1. tetragonal Sr₂ZnN₂(110) covered by zircon-type TaBO₄(100): ML-r2SCAN+rVV10 shortest nearest-neighbor distance across the interface 2.27 angstrom
2. orthorhombic ThS₂(001) on top of orthorhombic P(010): ML-r2SCAN+rVV10 with HSE06 band edges conduction band lineup (ThS₂ measured from P) 0.60 eV
3. CdZnCoF₆ in #163: ML-r2SCAN+U vibrational free energy at 298 K 9 meV per atom
4. La₃AgSnTe₇ in #173, at 300 K: ML-r2SCAN+rVV10 heat-capacity-weighted phonon–phonon linewidth in per cent of frequency 2.12
5. Nb₃VGe₄ in #47: ML-r2SCAN stiffness matrix element C11 240 GPa
6. Na3Sc2InO6 in C2/m: ML-r2SCAN shifted to the HSE06 gap optical anisotropy Δn in the long-wavelength limit 0.097
7. TbGaF₄ in #8: ML-r2SCAN minimum lattice thermal conductivity 0.691 W/m·K
8. TaPdSb in #62, (001)-oriented surface: ML-r2SCAN azimuthally averaged tensile surface stress 2.14 N/m